# Predictions of a model fitted to DFT

Compound  Method  Unrelaxed W_sep [J/m²]
1L WSSe (Se side down) in contact with Ti2CCl2  ML-r2SCAN+rVV10  0.29